Machine-learning estimates, not calculations

Compound	Symmetry	System	Theory	Complex binding energy for (Mn_i–Na_i)^{-4} formed from Mn_i^{-3} + Na_i^{-1} (energy released on pairing) [eV]
HfO2	Pca21, orthorhombic	Mn_i–Na_i pair	surrogate hybrid DFT (HSE06)	0.24